Surrogate-model predictions

{"formula": "orthorhombic BaTiO3(100) on CdSiAs2(101)", "xc": "ML-predicted r2SCAN+rVV10", "ideal work of separation (W_sep) [J/m2]": 0.47}